# Output of a DFT surrogate for known or invented materials

We ran ML-r²SCAN+rVV10 on monolayer ZrSe2 on Cu(110) and found that its W_ad (unrelaxed) is 1.13 J m-2.
We ran ML-r²SCAN+rVV10 on single-layer arsenene on a Td-WTe2 electrode and found that its W_ad (unrelaxed) is 0.26 J m-2.
When single-layer GaSe on a W(100) electrode is calculated with ML-r²SCAN+rVV10, the W_ad (unrelaxed) is 4.58 J m-2.
We ran ML-r²SCAN+rVV10 on single-layer WSi2N4 on a TiC(100) electrode and found that its W_ad (unrelaxed) is 0.40 J m-2.
We ran ML-r²SCAN+rVV10 on monolayer GeSe on Ti3C2Cl2 and found that its W_ad (unrelaxed) is 0.27 J m-2.
When single-layer MoSi2N4 on a Ni(111) electrode is calculated with ML-r²SCAN+rVV10, the W_ad (unrelaxed) is 0.52 J m-2.
When single-layer MoTe2 on a graphite electrode is calculated with ML-r²SCAN+rVV10, the W_ad (unrelaxed) is 0.33 J m-2.
When single-layer BiOBr on a Sn(101) electrode is calculated with ML-r²SCAN+rVV10, the W_ad (unrelaxed) is 0.26 J m-2.
We ran ML-r²SCAN+rVV10 on single-layer GaS on an Ir(111) electrode and found that its W_ad (unrelaxed) is 0.90 J m-2.
When single-layer MoS2 on a NiSi2(111) electrode is calculated with ML-r²SCAN+rVV10, the W_ad (unrelaxed) is 0.37 J m-2.
We ran ML-r²SCAN+rVV10 on monolayer Bi2Te3 on 1T-TaSe2 and found that its W_ad (unrelaxed) is 0.27 J m-2.
When single-layer SnS on a CoSi2(110) electrode is calculated with ML-r²SCAN+rVV10, the W_ad (unrelaxed) is 1.46 J m-2.
We ran ML-r²SCAN+rVV10 on single-layer h-BN on a Pd(100) electrode and found that its W_ad (unrelaxed) is 0.62 J m-2.
We ran ML-r²SCAN+rVV10 on single-layer BiOBr on a Cu(111) electrode and found that its W_ad (unrelaxed) is 0.43 J m-2.
We ran ML-r²SCAN+rVV10 on monolayer ZrS3 on NiTe2 and found that its W_ad (unrelaxed) is 0.30 J m-2.
When single-layer HfSe2 on a Ni(111) electrode is calculated with ML-r²SCAN+rVV10, the W_ad (unrelaxed) is 1.13 J m-2.
We ran ML-r²SCAN+rVV10 on single-layer HfSe2 on a TaSe2 electrode and found that its W_ad (unrelaxed) is 0.26 J m-2.
We ran ML-r²SCAN+rVV10 on monolayer PtSe2 on RuAl(110) and found that its W_ad (unrelaxed) is 1.81 J m-2.
We ran ML-r²SCAN+rVV10 on single-layer TiS3 on a Ni(110) electrode and found that its W_ad (unrelaxed) is 2.99 J m-2.
When monolayer GeS on Ni(100) is calculated with ML-r²SCAN+rVV10, the W_ad (unrelaxed) is 3.51 J m-2.
We ran ML-r²SCAN+rVV10 on single-layer phosphorene on a Rh(111) electrode and found that its W_ad (unrelaxed) is 3.84 J m-2.
We ran ML-r²SCAN+rVV10 on single-layer InSe on a V(110) electrode and found that its W_ad (unrelaxed) is 4.69 J m-2.
We ran ML-r²SCAN+rVV10 on single-layer TiS3 on a Cu3Au(111) electrode and found that its W_ad (unrelaxed) is 1.04 J m-2.
When single-layer Bi2Te3 on a HfSiS electrode is calculated with ML-r²SCAN+rVV10, the W_ad (unrelaxed) is 0.30 J m-2.
When single-layer α-In2Se3 (tetrahedral In down) on an In(101) electrode is calculated with ML-r²SCAN+rVV10, the W_ad (unrelaxed) is 0.32 J m-2.
When monolayer SnSe on Pt(111) is calculated with ML-r²SCAN+rVV10, the W_ad (unrelaxed) is 1.91 J m-2.
We ran ML-r²SCAN+rVV10 on single-layer ZrSe2 on a CuZn(110) electrode and found that its W_ad (unrelaxed) is 0.69 J m-2.
When single-layer HfSe2 on a Cu(111) electrode is calculated with ML-r²SCAN+rVV10, the W_ad (unrelaxed) is 0.88 J m-2.
We ran ML-r²SCAN+rVV10 on single-layer HfS2 on an Ir(100) electrode and found that its W_ad (unrelaxed) is 2.03 J m-2.
We ran ML-r²SCAN+rVV10 on monolayer PtTe2 on Ti(11-20) and found that its W_ad (unrelaxed) is 4.01 J m-2.
When monolayer BiOCl on Cd(0001) is calculated with ML-r²SCAN+rVV10, the W_ad (unrelaxed) is 0.31 J m-2.
When single-layer TiS3 on a Nb2CS2 electrode is calculated with ML-r²SCAN+rVV10, the W_ad (unrelaxed) is 0.31 J m-2.